Estimates, from a fitted model

# ML-estimated Debye temperature Θ_D [kelvin]; ML-estimated total thermal conductivity [W/(m K)]; ML-estimated shear modulus μ [gigapascals]; ML-estimated bulk modulus K [GPa]
Ca<sub>0.5</sub>Sn<sub>0.5</sub>Se, 238 1.29 25 47.4
KGa2, 253 5.3 18 31.2
Zr<sub>3</sub>Ce, 221 12.2 29 67
MnCo (space group Pm-3m), 468 58 90 174
Cu<sub>0.57</sub>Li<sub>0.38</sub>MnAs (space group Pnma), 275 2.92 33 61
Co<sub>2</sub>TaCl<sub>9</sub>, 175 1.02 9 14.7
AlK<sub>2</sub>ClO<sub>6</sub>, 404 2.34 24 44.1
CeCu₀.₉₄Ni₀.₀₆Sb₂, 224 6.0 34 70
CoSc<sub>2</sub>B<sub>6</sub>, 960 36.8 180 204
MnRh3B, 330 13.2 90 210
CoTeSe, 301 8.9 47 86
PdMn<sub>3</sub>, 347 16.2 57 95
Cr<sub>0.69</sub>Os<sub>0.31</sub> (space group Pm-3n), 461 12.9 130 279
Rh<sub>6</sub>LiGe<sub>6</sub> (space group P6/mmm), 369 16.4 73 164
RuCa, 257 28.6 29 75
Pb<sub>4</sub>Mn<sub>4</sub>Y<sub>3</sub>, 220 3.32 34 64